Values estimated by a neural network (not first-principles results):

crystal  space group  case  method  remark  result
YThAl  P-62m  -  ML-r2SCAN meta-GGA  -  plasma frequency 2.51 eV
Bi3Nb deposited on ZrO2  -  -  ML-r2SCAN meta-GGA  a learned potential made the glass; this method failed a lab check  metal gate effective work function 4.36 eV
ZrSn7O16  Immm  -  ML-r2SCAN meta-GGA  -  electronic part of the relative permittivity at the r²SCAN level 4.16
Pm-3m LaSn3(100) on Pn-3m SiC2N4(100), fit 2  -  -  ML-r²SCAN+rVV10  this method failed a lab check  ideal work of separation (W_sep) 1.29 J m⁻²
Ca5Ac6In3RuO23  P2_1/c  -  ML-r2SCAN meta-GGA  without LO-TO splitting  highest Γ-point phonon frequency 677 1/cm
interface of β-Al0.25In0.25Ga1.5O3 with β-Al0.75In0.5Ga0.75O3 (substrate: β-Al0.5Ga1.5O3(001))  -  -  an ML model of a dielectric-dependent hybrid+SOC  this method failed a lab check  VBO (first layer − the second layer) -0.12 eV
RaSrTi2O6  P4/mmm  -  ML-r2SCAN meta-GGA  -  hole mass 1.72 m₀
LiBC  F-43m  neutral B vacancy, B-rich  ML-r2SCAN meta-GGA  -  formation energy E_f 4.18 eV